According to ML-r²SCAN, CaLaPd2B4 in Amm2 has a shear modulus of 61 GPa.